crystal	space group	functional	result
monoclinic ZnCa2PN	P2_1/m	ML-r²SCAN	high-frequency dielectric constant 7.30
orthorhombic Ag6Ni6Fe12Ga4Zr2P	Pmm2	ML-r²SCAN	enthalpy of formation -0.12 eV/atom